Estimates only: a machine-learned model predicted what each named method would give, and no value below is a calculation or measurement. Some random noise has been added.

If you need the pairing energy for neutral defects (positive if bound) for a pair made of hafnium-site magnesium and oxygen-site selenium in HfSiO4 (I41/amd), ML-DFT-HSE06 gives 2.35 eV.
We report the ML-DFT-HSE06 binding energy of the complex for neutral defects (positive means attraction) for As incorporated on the O sublattice neighboring Bi incorporated on the Be sublattice in wurtzite beryllia as 5.2 eV.
Here the E_bind (neutral defects, energy cost of separating the pair) for Bi on C's site next to interstitial Zr in 3C-SiC (F-43m) is given by ML-DFT-HSE06 as 0.4 eV.
Result for a vanadium-for-Si substitution complexed with a Cu interstitial in zinc-blende SiC, ML-DFT-HSE06 level, pair binding energy (neutral pair from neutral constituents, positive means attraction): 1.1 eV.
This section concerns Al substituting for Si complexed with Li substituting for Si in β-silicon nitride, whose binding energy (positive if they attract) (between neutral defects) in ML-DFT-HSE06 is 0.0 eV.
For the Hf–Zn complex (Hf_Sc–Zn_Sc) in cubic Sc₂O₃, the ML-DFT-HSE06 binding energy Eb for neutral pair from neutral constituents (positive = bound) is 4.4 eV.
Based on ML-DFT-HSE06, the pairing energy (isolated neutral defects minus neutral pair, positive if bound) for a complex of a single Na atom replacing W and an added Au atom on top of the layer at nearest-neighbour separation in single-layer WS2 is estimated at 1.5 eV.
For a Cu–P defect pair (CuHf–PO) in HfO2 (hafnia) (Pca21), the ML-DFT-HSE06 binding energy of the complex for neutral pair from neutral constituents (positive if bound) is 4.3 eV.
[ML-DFT-HSE06] The pairing energy (isolated neutral defects minus neutral pair, positive if bound) for the nearest-neighbour configuration of H at a site normally held by S and Pd on the W sublattice in single-layer WS2 is 1.91 eV.
In the ML-DFT-HSE06 description of tantalum substituting for indium complexed with iron substituting for indium (Ta<sub>In</sub>–Fe<sub>In</sub>) in CuAu-I ordered In<sub>0.5</sub>Ga<sub>0.5</sub>As (ordered alloy phase), the binding energy of the complex for neutral defects (isolated defects minus complex) is 0.3 eV.
The ML-DFT-HSE06 value of the E_bind for neutral pair from neutral constituents (energy released on pairing) for Na_Si–Br_C in 4H-SiC is 5.41 eV.
Using ML-DFT-HSE06, we find that the binding energy (drop in energy from two distant neutral defects to one neutral pair) for Pt on the Te sublattice with the Au_Te substitutional defect as its nearest neighbour in single-layer MoTe2 is 0.49 eV.
The ML-DFT-HSE06 data give the E_bind (energy released on pairing) for neutral defects for Li on Ga's site next to interstitial B in CuAu-I ordered InGaAs2 (P-4m2, an ordered alloy) as about 2.43 eV.
As for a defect pair of a N vacancy defect and Na substituting for B in zinc-blende BN, the complex binding energy (positive if bound) for neutral pair from neutral constituents with ML-DFT-HSE06 comes out at about 7.1 eV.
According to ML-DFT-HSE06, the pairing energy (neutral pair from neutral constituents, energy released on pairing) for a complex of a S-site vacancy and substitutional Sb on the S site in 2H-tungsten(IV) sulfide equals 0.7 eV.
With exchange and correlation described by ML-DFT-HSE06, the defect binding energy (pair and separate parts all uncharged, positive means bound) for single-layer WSe2 containing Si at a site normally held by Se and Te substituting for Se as nearest neighbours is 0.9 eV.
